Calculated results with some random noise added

Q: What does approximate HSE06 give for a C atom occupying a N site next to the N vacancy in β-Si3N4?
A: The E_C − ε(-2/-3) is 0.56 eV.